B₂S₂V₅ (Cmce, orthorhombic) by ML-r2SCAN -> predicted E_gap 0.00 eV